Estimated by a model fitted to DFT

rhombohedral YOF, Te(i)(+2) by ML-estimated HSE06 → migration barrier 1.76 eV
MgO, +3 state of diffusing Sb interstitials, rock-salt by estimated r2SCAN → hopping barrier for long-range diffusion 2.06 eV
ZnS [F-43m], F hopping via vacancies, zinc-blende, on S's site, paired with a vacancy of S, charge +3 by surrogate HSE06 → kinetic barrier to long-range diffusion 1.73 eV
LiTaO3, Pd on interstitial sites [+2], rhombohedral by ML-predicted HSE06 → diffusion barrier 1.78 eV
Si3N4 [P63/m], Ga in interstitial configuration [0], β-phase by ML-predicted HSE06 → kinetic barrier to long-range diffusion 0.29 eV
InGaAs2, F_As with a neighbouring V_As with charge +3, ordered zinc-blende by estimated HSE06 → kinetic barrier to long-range diffusion 2.2 eV
3C-SiC, vacancy-assisted Fe on C sites (with V_C) in charge state -2 by estimated HSE06 → activation energy for migration 4.51 eV
GaAs, -2 state of C_As + V_As complex, zinc-blende by ML-predicted r2SCAN → diffusion barrier 2.73 eV
ZnTe [F-43m], interstitial He diffusion, zinc-blende, charge 0 by ML-HSE06 → hopping barrier for long-range diffusion 0.6 eV
hafnon, HfSiO4, Ga interstitial with charge -1 by ML-estimated r2SCAN → kinetic barrier to long-range diffusion 0.44 eV
YF3, W atom at an interstitial site with charge +6, orthorhombic by ML-estimated r2SCAN → migration energy 2.64 eV
rutile TiO2, mobile interstitial Zn carrying total charge 0 by ML-estimated r2SCAN → diffusion barrier 0.62 eV
GaP [F-43m], Ge_int [+4], zinc-blende by ML-predicted r2SCAN → kinetic barrier to long-range diffusion 1.76 eV
tetragonal SrTiO3, Mo atom at an interstitial site [+2] by estimated r2SCAN → long-range migration barrier 1.98 eV
silicon, Ni_Si bound to a nearest-neighbour Si vacancy, q = 0 by ML-predicted r2SCAN → energy barrier for diffusion (excluding formation) 1.21 eV
quartz-type GeO2, interstitial Nb atoms with charge +2 by ML-estimated r2SCAN → migration barrier 0.86 eV
AlAs [F-43m], interstitial Ni diffusion, zinc-blende, charge +2 by ML-predicted r2SCAN → activation energy for migration 0.73 eV
Y2O3 [Ia-3], Si_O + V_O complex in the +2 charge state, bixbyite by estimated HSE06 → migration energy 2.11 eV
Sc2O3, +1 state of interstitially diffusing F, bixbyite by ML-predicted HSE06 → migration barrier 2.62 eV
HfZrO4, Mg on interstitial sites in charge state 0, ordered ferroelectric by estimated HSE06 → diffusion barrier 1.78 eV
SiGe, interstitially diffusing Pd, q = +2, ordered zinc-blende by ML-r2SCAN → energy barrier for diffusion (excluding formation) 0.64 eV
Cu2O [Pn-3m], Ge atom at an interstitial site carrying total charge +2, cuprite by surrogate HSE06 → migration barrier 0.66 eV
litharge-type SnO, N_int carrying total charge +1 by ML-predicted r2SCAN → migration barrier 1.2 eV
germanium, -1 state of the Br interstitial by ML-predicted r2SCAN → diffusion barrier 1.17 eV
InGaZnO4 [P2/m], interstitial Fe diffusion, ordered crystalline, charge 0 by ML-predicted HSE06 → migration barrier 0.51 eV
Si2N2O [Cmc21], interstitial Co diffusion, orthorhombic, charge +3 by estimated HSE06 → long-range migration barrier 0.64 eV
BAs [F-43m], H migration by the interstitial mechanism, zinc-blende, charge -1 by ML-predicted r2SCAN → kinetic barrier to long-range diffusion 1.13 eV
SiO2, Te(O) diffusing via V(O) in charge state +2, α-quartz by surrogate r2SCAN → migration barrier 4.08 eV
SnO2, +4 state of interstitially diffusing Ge, rutile by surrogate HSE06 → migration barrier 0.44 eV
ZnO [P63mc], B migration by the interstitial mechanism, wurtzite, charge +1 by ML-predicted r2SCAN → migration energy 1.06 eV
BN, +2 state of the Ge interstitial, zinc-blende by ML-predicted r2SCAN → migration barrier 2.34 eV
garnet Y3Al5O12, interstitial Nb atoms carrying total charge +3 by ML-r2SCAN → rate-limiting migration barrier 1.32 eV